formula	space group	case	theory	remark	result
CaPdF5	Immm	at 300 K	ML-r2SCAN	-	lattice thermal conductivity κ_pure of isotopically pure material 2.66 W m⁻¹ K⁻¹
rhombohedral GaAs(BO3)2	R-3, no. 148	T = 300 K	ML-r2SCAN	-	lattice thermal conductivity κ_pure of isotopically pure material 6.7 W m⁻¹ K⁻¹
CaSc2TiO6	R3	-	ML-r2SCAN	-	effective mass of a hole (m*_h) 4.8 m_e
Cs3K2Bi5Se10	R-3m	-	ML-r2SCAN+rVV10	-	predicted band gap 1.22 eV
orthorhombic MnVFe2O7	Cmmm, no. 65	-	ML-HSE06	-	electronic dielectric constant 5.82
Mg5B2	R-3m	-	ML-r2SCAN	-	formation energy -0.01 eV atom⁻¹
orthorhombic CaY2Te4	Pnma, no. 62	-	ML-HSE06	-	electronic dielectric constant 7.36
monoclinic Mg3Nb4O12F2(010) slab	P2_1/c, no. 14	-	ML-r2SCAN	-	surface energy γ 0.97 J/m²
PtZn/AlP(001)	-	-	ML-r2SCAN with HSE06 band edges	this method failed a lab check	n-type Schottky barrier height 0.77 eV
monolayer SnSe2 on Mg(10-10)	-	-	ML-r2SCAN+rVV10 with HSE06 band edges	this method failed a lab check	n-type Schottky barrier height 0.04 eV
Sc4GaC2S	P-6m2	-	ML-r2SCAN	without LO-TO splitting	highest Γ-point phonon frequency 537 cm-1
a-ZrO2 covered by crystalline Ti3Cd, with 4.5 interfacial O atoms per nm²	-	-	ML-r2SCAN	a learned potential made the glass; this method failed a lab check	EWF 3.58 eV
orthorhombic Mo2Si(001) slab	Pnma, no. 62	-	ML-r2SCAN	-	DFT-r2SCAN adsorption energy of atomic hydrogen -0.78 eV
orthorhombic CsCa4B3N6(010) slab	Pmc2_1, no. 26	-	ML-r2SCAN	-	ionization potential (IP) 2.62 eV
hexagonal V2RuSi6	P6_222, no. 180	-	ML-r2SCAN	-	predicted band gap 0.14 eV
Sc4IrSb	P21/m	(001) surface	ML-r2SCAN	-	vacuum work function 3.13 eV
MoW on amorphous HfO2 with 2 O/nm² between them	-	-	ML-r2SCAN	a learned potential made the glass	unrelaxed W_sep 2.97 J/m²
monoclinic C12H19NO4	P2_1, no. 4	interstitial magnesium	an ML model of the study of a defect (r2SCAN, against HSE06's band edges, with one trapped carrier's self-interaction removed)	further charges may be stable	E_form (mid-gap Fermi level, growth conditions favoring the defect) 3.82 eV
Rh3Te2 on GaP(110)	-	-	ML-r2SCAN with HSE06 band edges	this method failed a lab check	n-type Schottky barrier height 1.36 eV
trigonal InMgO3(10-11) slab	P-31m, no. 162	-	ML-r2SCAN	-	ionization potential (IP) 5.79 eV
trigonal NdRhBa5	P-3m1, no. 164	-	ML-r2SCAN	-	bulk modulus K 11.1 GPa
junction between SrZr0.75Sn0.25O3 and BiScO3 on LaInO3(001)	-	-	an ML model of a dielectric-dependent hybrid with spin–orbit coupling	this method failed a lab check	conduction band offset E_c(BiScO3) − E_c(SrZr0.75Sn0.25O3) -1.58 eV
Fe(110) in contact with matlockite-structured LaOBr(001)	-	-	ML-r2SCAN+rVV10	this method failed a lab check	work of separation W_sep 0.55 J/m²
monoclinic YPa2Cu3Pb6S15	C2/m, no. 12	-	ML-r2SCAN+rVV10	-	effective mass of a hole (m*_h) 1.38 m_e
tetragonal K4Ca3Cl10	I4/mmm, no. 139	-	ML-r2SCAN+rVV10	-	average electron effective mass 0.51 m_e
junction between KNbO3 and PbTiO3 on GdScO3(001)	-	-	an ML model of a dielectric-dependent hybrid with spin–orbit coupling	this method failed a lab check	conduction band offset E_c(PbTiO3) − E_c(KNbO3) 0.49 eV
orthorhombic Li12YGaGe3C	Cmcm, no. 63	-	ML-r2SCAN	-	Drude plasma frequency calculated with r2SCAN 2.20 eV
cubic K2LiInF6	Fm-3m, no. 225	-	ML-r2SCAN	-	average electron effective mass 0.67 m_e
orthorhombic MnFeVO5	Pnma, no. 62	-	ML-r2SCAN+U	-	average electron effective mass 9.6 m_e
orthorhombic Sr2PO3N	Pnma, no. 62	substitutional arsenic on the nitrogen site, growth conditions most conducive to defect formation	ML-r2SCAN with HSE06 band edges	further charges may be stable	defect formation energy with E_F halfway between the VBM and CBM 3.48 eV
monoclinic BGa2O2(PO4)	C2/c, no. 15	-	ML-HSE06	-	predicted band gap 5.24 eV
monoclinic RbLiSeO4	P2_1/c, no. 14	-	ML-r2SCAN	without LO-TO splitting	highest Γ-point phonon frequency 938 cm-1